Properties predicted by machine learning for materials that may not exist (not first-principles results):

We ran ML-DFT-r2SCAN on TiSn$_3$O$_5$ [No. 4] and found that its estimated band gap volume deformation potential is 3.1 eV.

When copper hydrogen selenite (Cu(HSeO$_3$)$_2$) [No. 2] is calculated with ML-r2SCAN+rVV10, the estimated band gap volume deformation potential is 0.5 eV.

We ran ML-DFT-r2SCAN on Ga-1212 (GaCu$_2$YSr$_2$O$_7$) and found that its estimated band gap volume deformation potential is -0.2 eV.

We ran ML-DFT-r2SCAN on BiLa$_4$O$_4$I [No. 65] and found that its estimated band gap volume deformation potential is -1.0 eV.